Predictions of a model fitted to DFT

crystal & symmetry & functional & E$_{form}$ [eV atom⁻¹] \\
\hline
Cu$_{2}$Bi$_{2}$W$_{3}$O$_{14}$ & P$\bar{1}$, #2 & ML-r2SCAN+U & -1.78 \\